Estimated by a model fitted to DFT

Task: estimate the ML-predicted HSE06 result for the Si vacancy paired with interstitial Cu in silicon.
Answer: binding energy with the Fermi level at the conduction band's bottom 1.92 eV